Estimates, from a fitted model

For each compound: ML-estimated optical refractive index; ML-estimated linear expansion coefficient [10⁻⁶/K]; ML-estimated melting point [kelvins]
IrBa₄Se₆ | 2.65 15.6 1534
Ca₀.₃₅Sr₀.₃₁₃₅Mg₀.₀₁₆₅Ba₀.₃₂F₂ | 1.46 20.1 1410
MoCdTiO₆ | 2.30 9.0 1397
Mg₃MnO₈B₁.₈N₀.₂ | 1.90 9.1 1514
FeCa₂F₆ (P4₂/mnm) | 1.45 14.0 1353
MgK₂Te₂H₁₂O₁₄ | 1.57 23.8 728
CuCON | 1.91 22.3 583
Li2NiF4 | 1.42 21.1 1165
GaNaS₂ | 2.10 16.4 1167
In₂Te₂Se₂O₁₃ (P1̄) | 1.88 17.4 1082
Mo₄Nd₂NaRbO₁₆ (C2/c) | 1.97 12.2 1384
Cd₃B₂Pt₃O₁₂ | 2.30 6.7 1472
Cu₃AsTaO₄ | 2.64 8.3 1309
BiZnKP | 3.50 22.0 919
W₅Yb₂O₁₃ | 2.45 7.2 2036
K2CuBr4H4O2 | 1.72 25.8 545
Ho₂Li₅Cl₃O₁₆ | 1.62 27.4 857
Cu₀.₁Ag₀.₉I | 2.20 19.1 715
I₂O₇ | 1.98 28.8 465
Ag3NdBr6 | 2.04 26.7 739
Mn₂KI₄Br | 1.94 26.4 782
Cs2CaH4Cl4O2 | 1.57 29.8 630
Ir₂Na₃F₁₁ | 1.55 21.1 821
MnCaF₆ | 1.46 15.9 996
Ta₆CaRb₄O₁₈ | 2.04 8.1 1788
PbBaSe₂ | 3.02 15.2 1429
SiH2Cd3Rh2O9 | 2.15 10.0 1386
Zn₃Al₅Cs₁₀F₃₁ | 1.45 24.9 954
CdP₂F₁₂ | 1.33 22.5 426
MnRb₄F₆ | 1.42 26.2 1002
Cr₂SeO₆ | 2.17 6.9 1557
Ag₃SbSe₃ | 3.37 17.1 744